Estimates, from a fitted model

# ML-estimated forbidden gap [electron volts]; ML-estimated volume modulus [GPa]
MnO8OsTe2 | 2.0 64
PSeZn | 1.7 45.3
GaAs0.03P0.97 | 2.2 86
Bi13K9Se24 | 0.8 33.9
Ca0.2Sn0.8S | 1.2 43.4
BrNdO2Pb | 3.4 55
MoFe(TbO3)2 (R3c) | 0.76 152
GaS3Sm | 2.5 72
IO5PRb6 | 4.1 26.5
Cu2MnGe0.94Si0.06S4 | 2.3 81
Hg3PSe4Cl | 2.3 30.5
CaCu2S4Sn | 1.9 57
PbS3Tl4 | 0.8 24.1
Tl2Se4SnFe | 1.0 25.5
GeIn2Se6Sn | 1.5 31.7
AsCdSbSn | 0.11 52
tetragonal Ba2Cl2NiO2 (#139) | 2.7 57
Sn0.7Pb0.3Cl2 | 3.6 28.9
Ge2Bi1.96Sb0.04Te5 | 0.33 38.7
Cu3NaO6Ti2 | 2.3 119
SiZn2Se0.08S3.92 | 3.7 58
CuMgO2 | 1.7 133
CsFe0.84Cl2.7Br0.3 | 2.4 18.5
CuI1.95H0.05O6 | 2.5 33.2